1. triclinic Lu2Fe4Mo7O24 (No. 2): ML-r2SCAN meta-GGA C12 112 GPa
2. Hf2PdCu (P21/m): ML-r2SCAN meta-GGA C12 130 GPa
3. tetragonal CoAl8 (No. 139): ML-r2SCAN meta-GGA C12 70 GPa
4. Y2Cu2O5 (Pna21): ML-r2SCAN and HSE06 C12 82 GPa
5. rhombohedral VNb2 (No. 155): ML-r2SCAN meta-GGA C12 139 GPa
6. orthorhombic TiSeS (No. 31): ML-r2SCAN meta-GGA C12 29 GPa
7. monoclinic Mg3OS2 (No. 9): ML-r2SCAN meta-GGA C12 55 GPa
8. tetragonal Mg2Cu3AgGe4 (No. 115): ML-r2SCAN meta-GGA C12 68 GPa